Rough figures, taken from calculations and perturbed at random

formula  case  theory  remark  E_B (neutral) [eV]
monoclinic HfO2  F on O's site next to S on O's site  approximate HSE06  a level of F_O–S_O may be missing  -0.03